Machine-learning estimates, not calculations

Q: What does ML-predicted HSE06 give for P on the Hf site paired with interstitial Cu in monoclinic HfO2 (remark: shallow levels aren't counted)?
A: The +2/0 thermodynamic level (from VBM) is 3.59 eV.

Q: What does ML-HSE06 give for the C_Si-In_C pair in zinc-blende SiC (remark: shallow levels aren't counted)?
A: The thermodynamic +1/0 level above the valence band is 0.99 eV.

Q: What does ML-predicted HSE06 give for a nearest-neighbor pair of Te replacing an O atom and an In_Zr substitution in monoclinic ZrO2 (P21/c) (remark: shallow levels aren't counted)?
A: The transition level for +7/+5 relative to the VBM is 0.15 eV.